# Machine-learning estimates for materials that may not exist (not first-principles results)

Calculations on Pb2TcRuO6 in R3m with ML-DFT-HSE06 (remark: without LO-TO splitting) yield a highest phonon wavenumber at q = 0 (without LO–TO splitting) of 740 cm-1. Calculations on Po migration by the interstitial mechanism in CdBePo2 in Pmc21 (path: the easiest) with ML-HSE06 on a learned potential's paths yield a migration energy of 0.16 eV. Calculations on TiGe2O6(010) in C2 with ML-r2SCAN+rVV10 yield an ionization potential (IP) of 8.50 eV. Calculations on P63/mmc AuSn(0001) covered by P-1 Nb2Se9(010) with ML-r2SCAN+rVV10 (remark: this method failed a lab check) yield an interface separation energy of 0.99 J/m2. Calculations on O on S's site in Cs2Co3Ag4Ge3S12 in P-1 with ML-DFT-HSE06 (remark: further charges may be stable) yield a (+/0) level relative to the valence band maximum of 0.02 eV. Calculations on CaCuNiTe3 in P1 with ML-DFT-r2SCAN yield a plasma frequency ω_p of 2.15 eV. With ML-DFT-r2SCAN, we obtain for Zr3GeO in Cmcm a plasma frequency ω_p of 3.06 eV. Calculations on MgCdSe2 in P212121 with ML-r2SCAN+rVV10 yield a heat of formation of -1.06 eV atom⁻¹.